Predictions of a model fitted to DFT for materials that may not exist (not simulated directly):

When the InP/Al0.5625Ga0.4375As0.4375Sb0.5625 heterojunction (substrate: In0.125Al0.875Sb(001)) is calculated with ML-HSE06 with spin–orbit coupling (remark: this method failed a lab check), the barrier height for electrons going from InP to Al0.5625Ga0.4375As0.4375Sb0.5625 is 0.57 eV.
When the InAsP (50% P)/AlSb heterojunction (substrate: CdSe(110)) is calculated with ML-HSE06 with spin–orbit coupling (remark: this method failed a lab check), the barrier height for electrons going from InAs0.5P0.5 to AlSb is 1.22 eV.
We ran ML-HSE06 with spin–orbit coupling on the InGaAs (68.75% In)/InAlAs (62.5% In) heterojunction (substrate: GaSb(001)) (remark: this method failed a lab check) and found that its barrier height for electrons going from In0.6875Ga0.3125As to In0.625Al0.375As is 0.46 eV.
When the ZnO/Mg0.375Cd0.0625Zn0.5625O heterojunction (substrate: Al0.625Ga0.375N(0001)) is calculated with ML-HSE06 with spin–orbit coupling (remark: this method failed a lab check), the barrier height for electrons going from ZnO to Mg0.375Cd0.0625Zn0.5625O is 0.32 eV.
When Al0.125Ga0.875As0.375Sb0.625/In0.25Al0.25Ga0.5As0.4375Sb0.5625 on In0.75Al0.25As(001) is calculated with ML-HSE06 with spin–orbit coupling (remark: this method failed a lab check), the barrier height for electrons going from Al0.125Ga0.875As0.375Sb0.625 to In0.25Al0.25Ga0.5As0.4375Sb0.5625 is 0.04 eV.
When In0.125Al0.875As0.0625P0.9375/GaAs0.8125P0.1875 on GaAs(001) is calculated with ML-HSE06 with spin–orbit coupling (remark: this method failed a lab check), the barrier height for electrons going from In0.125Al0.875As0.0625P0.9375 to GaAs0.8125P0.1875 is 0.28 eV.
We ran ML-HSE06 with spin–orbit coupling on the Al0.3125Ga0.6875As0.9375P0.0625/GaAsSb (81.25% Sb) heterojunction (substrate: GaAs(001)) (remark: this method failed a lab check) and found that its barrier height for electrons going from Al0.3125Ga0.6875As0.9375P0.0625 to GaAs0.1875Sb0.8125 is -0.07 eV.
We ran ML-HSE06 with spin–orbit coupling on AlAs0.5625Sb0.4375/Cd0.6875Mg0.3125S on InP(001) (remark: this method failed a lab check) and found that its barrier height for electrons going from AlAs0.5625Sb0.4375 to Cd0.6875Mg0.3125S is -0.70 eV.
We ran ML-HSE06 with spin–orbit coupling on the Al0.375Ga0.625As0.375P0.625/In0.3125Ga0.6875As0.0625P0.9375 heterojunction (substrate: GaAs(001)) (remark: this method failed a lab check) and found that its barrier height for electrons going from Al0.375Ga0.625As0.375P0.625 to In0.3125Ga0.6875As0.0625P0.9375 is 0.11 eV.
When GaAs0.3125Sb0.6875/InAs on InAs(110) is calculated with ML-HSE06 with spin–orbit coupling (remark: this method failed a lab check), the barrier height for electrons going from GaAs0.3125Sb0.6875 to InAs is -0.48 eV.
When the In0.625Ga0.375As0.5625P0.4375/In0.25Al0.75As0.375Sb0.625 heterojunction (substrate: InP(110)) is calculated with ML-HSE06 with spin–orbit coupling (remark: this method failed a lab check), the barrier height for electrons going from In0.625Ga0.375As0.5625P0.4375 to In0.25Al0.75As0.375Sb0.625 is 0.72 eV.
When the InAlAs (6.25% In)/GaAsSb (18.75% Sb) heterojunction (substrate: GaAs(110)) is calculated with ML-HSE06 with spin–orbit coupling (remark: this method failed a lab check), the barrier height for electrons going from In0.0625Al0.9375As to GaAs0.8125Sb0.1875 is -0.05 eV.
We ran ML-HSE06 with spin–orbit coupling on Al0.125Ga0.875N/In0.125Al0.8125Ga0.0625N on AlN(0001) (remark: this method failed a lab check) and found that its barrier height for electrons going from Al0.125Ga0.875N to In0.125Al0.8125Ga0.0625N is 0.35 eV.
When the In0.9375Al0.0625As0.375P0.625/In0.4375Al0.0625Ga0.5As0.875Sb0.125 heterojunction (substrate: InP(001)) is calculated with ML-HSE06 with spin–orbit coupling (remark: this method failed a lab check), the barrier height for electrons going from In0.9375Al0.0625As0.375P0.625 to In0.4375Al0.0625Ga0.5As0.875Sb0.125 is -0.11 eV.
When the SiGe (68.75% Ge)/SiGe (96.875% Ge) heterojunction (substrate: ZnSe(110)) is calculated with ML-HSE06 with spin–orbit coupling (remark: this method failed a lab check), the barrier height for electrons going from Si0.3125Ge0.6875 to Si0.03125Ge0.96875 is 0.04 eV.
When Zn0.3125Cd0.6875Se/Zn0.1875Mg0.8125Se on AlAs(001) is calculated with ML-HSE06 with spin–orbit coupling (remark: this method failed a lab check), the barrier height for electrons going from Zn0.3125Cd0.6875Se to Zn0.1875Mg0.8125Se is 0.95 eV.
We ran ML-HSE06 with spin–orbit coupling on the AlSb/In0.75Ga0.25As0.5P0.5 heterojunction (substrate: In0.77Ga0.23P(110)) (remark: this method failed a lab check) and found that its barrier height for electrons going from AlSb to In0.75Ga0.25As0.5P0.5 is -0.32 eV.
When the CdO/AlAsSb (31.25% Sb) heterojunction (substrate: GaAs(001)) is calculated with ML-HSE06 with spin–orbit coupling (remark: this method failed a lab check), the barrier height for electrons going from CdO to AlAs0.6875Sb0.3125 is 1.18 eV.
When Pd0.96875Ge0.03125/In0.625Al0.375P on Ge(110) is calculated with ML-HSE06 with spin–orbit coupling (remark: this method failed a lab check), the barrier height for electrons going from Pd0.96875Ge0.03125 to In0.625Al0.375P is 0.45 eV.
When the Ge/GeSn (3.125% Sn) heterojunction (substrate: Si(110)) is calculated with ML-HSE06 with spin–orbit coupling (remark: this method failed a lab check), the barrier height for electrons going from Ge to Ge0.96875Sn0.03125 is -0.08 eV.
When the InPSb (31.25% Sb)/Hg0.375Cd0.625Se0.625Te0.375 heterojunction (substrate: GaAs0.4375Sb0.5625(110)) is calculated with ML-HSE06 with spin–orbit coupling (remark: this method failed a lab check), the barrier height for electrons going from InP0.6875Sb0.3125 to Hg0.375Cd0.625Se0.625Te0.375 is -0.34 eV.
We ran ML-HSE06 with spin–orbit coupling on the CdSTe (93.75% Te)/MgSeTe (87.5% Te) heterojunction (substrate: MgS0.125Te0.875(001)) (remark: this method failed a lab check) and found that its barrier height for electrons going from CdS0.0625Te0.9375 to MgSe0.125Te0.875 is 0.99 eV.
When the InGaP (31.25% In)/In0.4375Ga0.5625As0.8125P0.1875 heterojunction (substrate: GaAs(001)) is calculated with ML-HSE06 with spin–orbit coupling (remark: this method failed a lab check), the barrier height for electrons going from In0.3125Ga0.6875P to In0.4375Ga0.5625As0.8125P0.1875 is -0.49 eV.
We ran ML-HSE06 with spin–orbit coupling on the Si0.4375Ge0.5Sn0.0625/AlGaAs (50% Al) heterojunction (substrate: Si(001)) (remark: this method failed a lab check) and found that its barrier height for electrons going from Si0.4375Ge0.5Sn0.0625 to Al0.5Ga0.5As is 0.24 eV.